Estimates from a network trained on simulations for known or invented materials.

Formula & Space group & Method & Elastic constant (C11) [GPa] \\
\hline
Al3ZnHf2 & P63/mmc, No. 194 & ML-DFT-r2SCAN & 257 \\